Machine-learning estimates:

We ran ML-DFT (r2SCAN) on Ru2In6Y4Ca (P3) and found that its plasma energy is 2.56 eV.